Learned estimates of DFT results (not calculations)

Formula & Symmetry & Theory & Im ε_inter at ħω = 5 eV \\
\hline
AlY2Pt2 & P4/mbm & ML-r2SCAN & 7.14 \\
MnAgSn2Pd2Pt2 & Cm & ML-r2SCAN & 7.30 \\